Machine-learning estimates for materials that may not exist.

With an ML model of a dielectric-dependent hybrid + SOC, we obtain for the BaZr$_{0.25}$Ti$_{0.75}$O$_3$–KTaO$_3$ heterointerface, (001) orientation, at the in-plane lattice constant of GdScO$_3$ (remark: this method failed a lab check) a VBM of the first layer relative to the second layer of 0.17 eV.
Calculations on the SrGeO$_3$–AgSbO$_3$ heterointerface, (001) orientation, at the in-plane lattice constant of KTaO$_3$ with an ML model of a dielectric-dependent hybrid + SOC (remark: this method failed a lab check) yield a VBM of the first layer relative to the second layer of -0.41 eV.
Calculations on β-AlIn0.5Ga0.5O3/β-Al0.75Ga1.25O3 on β-Al1.5In0.25Ga0.25O3(001) with an ML model of a dielectric-dependent hybrid + SOC (remark: this method failed a lab check) yield a VBM of the first layer relative to the second layer of 0.18 eV.
Calculations on PbTiO3/Sr0.5Pb0.5TiO3 on SrGeO3(001) with an ML model of a dielectric-dependent hybrid + SOC (remark: this method failed a lab check) yield a VBM of the first layer relative to the second layer of 0.02 eV.
With an ML model of a dielectric-dependent hybrid + SOC, we obtain for β-Al1.5Ga0.5O3/β-Ga2O3 on β-Ga2O3(001) (remark: this method failed a lab check) a VBM of the first layer relative to the second layer of -0.26 eV.
With an ML model of a dielectric-dependent hybrid + SOC, we obtain for the β-(Al$_{0.25}$Ga$_{0.75}$)$_2$O$_3$–β-Al$_{0.25}$In$_{0.25}$Ga$_{1.5}$O$_3$ heterointerface, ($\bar{2}$01) orientation, at the in-plane lattice constant of β-Al$_{1.5}$Ga$_{0.5}$O$_3$ (remark: this method failed a lab check) a VBM of the first layer relative to the second layer of -0.22 eV.
Calculations on the Sr$_{0.5}$Ca$_{0.5}$TiO$_3$–SrTiO$_3$ heterointerface, (001) orientation, at the in-plane lattice constant of K$_{0.5}$Na$_{0.5}$NbO$_3$ with an ML model of a dielectric-dependent hybrid + SOC (remark: this method failed a lab check) yield a VBM of the first layer relative to the second layer of -0.10 eV.
Calculations on the β-AlGaO$_3$–β-Al$_{0.75}$In$_{0.25}$GaO$_3$ heterointerface, (001) orientation, at the in-plane lattice constant of β-Al$_{0.25}$Ga$_{1.75}$O$_3$ with an ML model of a dielectric-dependent hybrid + SOC (remark: this method failed a lab check) yield a VBM of the first layer relative to the second layer of -0.09 eV.
Calculations on NaNbO3/Ca0.5Pb0.5Sn0.75Ge0.25O3 on La0.5Y0.5ScO3(001) with an ML model of a dielectric-dependent hybrid + SOC (remark: this method failed a lab check) yield a VBM of the first layer relative to the second layer of -0.64 eV.
Calculations on the LaAl$_{0.75}$Y$_{0.25}$O$_3$–BaZrO$_3$ heterointerface, (001) orientation, at the in-plane lattice constant of SrZr$_{0.75}$Sn$_{0.25}$O$_3$ with an ML model of a dielectric-dependent hybrid + SOC (remark: this method failed a lab check) yield a VBM of the first layer relative to the second layer of 0.42 eV.
Calculations on the Ba$_{0.5}$Ca$_{0.5}$GeO$_3$–AgTaO$_3$ heterointerface, (001) orientation, at the in-plane lattice constant of Ba$_{0.5}$Pb$_{0.5}$Hf$_{0.25}$Sn$_{0.75}$O$_3$ with an ML model of a dielectric-dependent hybrid + SOC (remark: this method failed a lab check) yield a VBM of the first layer relative to the second layer of -0.25 eV.
With an ML model of a dielectric-dependent hybrid + SOC, we obtain for the YInO$_3$–Ba$_{0.5}$Ca$_{0.5}$TiO$_3$ heterointerface, (001) orientation, at the in-plane lattice constant of SrTiO$_3$ (remark: this method failed a lab check) a VBM of the first layer relative to the second layer of 0.01 eV.
Calculations on the SrHfO$_3$–LaLu$_{0.75}$Y$_{0.25}$O$_3$ heterointerface, (001) orientation, at the in-plane lattice constant of Ba$_{0.5}$Pb$_{0.5}$SnO$_3$ with an ML model of a dielectric-dependent hybrid + SOC (remark: this method failed a lab check) yield a VBM of the first layer relative to the second layer of -0.83 eV.
Calculations on the La$_{0.5}$Bi$_{0.5}$LuO$_3$–Sr$_{0.5}$Pb$_{0.5}$HfO$_3$ heterointerface, (001) orientation, at the in-plane lattice constant of SrSnTe$_3$ with an ML model of a dielectric-dependent hybrid + SOC (remark: this method failed a lab check) yield a VBM of the first layer relative to the second layer of 0.20 eV.
Calculations on the KTaO$_3$–Ba$_{0.5}$Ca$_{0.5}$Hf$_{0.75}$Ti$_{0.25}$O$_3$ heterointerface, (001) orientation, at the in-plane lattice constant of SrTiO$_3$ with an ML model of a dielectric-dependent hybrid + SOC (remark: this method failed a lab check) yield a VBM of the first layer relative to the second layer of -0.03 eV.
With an ML model of a dielectric-dependent hybrid + SOC, we obtain for the PbHfO$_3$–Ba$_{0.5}$Sr$_{0.5}$ZrO$_3$ heterointerface, (001) orientation, at the in-plane lattice constant of Ba$_{0.5}$Pb$_{0.5}$Hf$_{0.75}$Ge$_{0.25}$O$_3$ (remark: this method failed a lab check) a VBM of the first layer relative to the second layer of 1.17 eV.
With an ML model of a dielectric-dependent hybrid + SOC, we obtain for KNb0.5Sb0.5O3/CaHfO3 on KNbO3(001) (remark: this method failed a lab check) a VBM of the first layer relative to the second layer of -0.03 eV.
With an ML model of a dielectric-dependent hybrid + SOC, we obtain for β-In0.25Ga1.75O3/β-Al0.25Y0.5Sc1.25O3 on β-AlIn0.25Ga0.75O3(001) (remark: this method failed a lab check) a VBM of the first layer relative to the second layer of -0.05 eV.
With an ML model of a dielectric-dependent hybrid + SOC, we obtain for La0.5Bi0.5InO3/K0.5Na0.5SbO3 on Ba0.5Sr0.5ZrO3(001) (remark: this method failed a lab check) a VBM of the first layer relative to the second layer of 0.87 eV.
With an ML model of a dielectric-dependent hybrid + SOC, we obtain for the PbTiO$_3$–AgTaO$_3$ heterointerface, (001) orientation, at the in-plane lattice constant of KTaO$_3$ (remark: this method failed a lab check) a VBM of the first layer relative to the second layer of 0.54 eV.
With an ML model of a dielectric-dependent hybrid + SOC, we obtain for the LaAl$_{0.25}$Y$_{0.75}$O$_3$–CaSnO$_3$ heterointerface, (001) orientation, at the in-plane lattice constant of K$_{0.5}$Ag$_{0.5}$SbO$_3$ (remark: this method failed a lab check) a VBM of the first layer relative to the second layer of 0.90 eV.
With an ML model of a dielectric-dependent hybrid + SOC, we obtain for β-Al1.25Ga0.75O3/β-Al1.5Ga0.5O3 on β-Al0.5In0.25Ga1.25O3(001) (remark: this method failed a lab check) a VBM of the first layer relative to the second layer of 0.09 eV.
Calculations on the β-Al$_{0.75}$In$_{0.25}$GaO$_3$–β-(Al$_{0.25}$Ga$_{0.75}$)$_2$O$_3$ heterointerface, (010) orientation, at the in-plane lattice constant of β-In$_{0.25}$Ga$_{1.75}$O$_3$ with an ML model of a dielectric-dependent hybrid + SOC (remark: this method failed a lab check) yield a VBM of the first layer relative to the second layer of -0.07 eV.
Calculations on the β-Al$_{1.25}$In$_{0.5}$Ga$_{0.25}$O$_3$–β-(In$_{0.125}$Ga$_{0.875}$)$_2$O$_3$ heterointerface, (010) orientation, at the in-plane lattice constant of β-Ga$_2$O$_3$ with an ML model of a dielectric-dependent hybrid + SOC (remark: this method failed a lab check) yield a VBM of the first layer relative to the second layer of -0.11 eV.
Calculations on β-Ga2O3/β-AlIn0.25Ga0.75O3 on β-In0.5Ga1.5O3(−201) with an ML model of a dielectric-dependent hybrid + SOC (remark: this method failed a lab check) yield a VBM of the first layer relative to the second layer of 0.12 eV.
With an ML model of a dielectric-dependent hybrid + SOC, we obtain for the β-(Al$_{0.125}$Ga$_{0.875}$)$_2$O$_3$–β-Ga$_2$O$_3$ heterointerface, (010) orientation, at the in-plane lattice constant of β-Al$_{1.25}$In$_{0.5}$Ga$_{0.25}$O$_3$ (remark: this method failed a lab check) a VBM of the first layer relative to the second layer of 0.03 eV.
Calculations on the LaAl$_{0.5}$Sc$_{0.5}$O$_3$–KNbO$_3$ heterointerface, (001) orientation, at the in-plane lattice constant of Sr$_{0.5}$Pb$_{0.5}$HfO$_3$ with an ML model of a dielectric-dependent hybrid + SOC (remark: this method failed a lab check) yield a VBM of the first layer relative to the second layer of -0.31 eV.
Calculations on KTa0.25Nb0.75O3/Sr0.5Pb0.5Sn0.5Ti0.5O3 on SrTiO3(001) with an ML model of a dielectric-dependent hybrid + SOC (remark: this method failed a lab check) yield a VBM of the first layer relative to the second layer of -0.95 eV.
Calculations on β-Al0.25Ga1.75O3/β-Al0.5In0.5GaO3 on β-Al0.25Ga1.75O3(001) with an ML model of a dielectric-dependent hybrid + SOC (remark: this method failed a lab check) yield a VBM of the first layer relative to the second layer of -0.25 eV.
With an ML model of a dielectric-dependent hybrid + SOC, we obtain for the BaSnO$_3$–PbTiO$_3$ heterointerface, (001) orientation, at the in-plane lattice constant of PbTiO$_3$ (remark: this method failed a lab check) a VBM of the first layer relative to the second layer of -1.72 eV.
With an ML model of a dielectric-dependent hybrid + SOC, we obtain for the SrTiO$_3$–K$_{0.5}$Na$_{0.5}$TaO$_3$ heterointerface, (001) orientation, at the in-plane lattice constant of SrTiO$_3$ (remark: this method failed a lab check) a VBM of the first layer relative to the second layer of 0.50 eV.
Calculations on the KTaO$_3$–Ba$_{0.5}$Ca$_{0.5}$Hf$_{0.75}$Ti$_{0.25}$O$_3$ heterointerface, (001) orientation, at the in-plane lattice constant of Ba$_{0.5}$Pb$_{0.5}$TiO$_3$ with an ML model of a dielectric-dependent hybrid + SOC (remark: this method failed a lab check) yield a VBM of the first layer relative to the second layer of 0.09 eV.